Calculated results with some random noise added

approximate HSE06 gives substitutional C on the O sublattice paired with Sn replacing a Hf atom in monoclinic HfO2 an energy of the +2/-2 transition above the valence band top of 2.94 eV.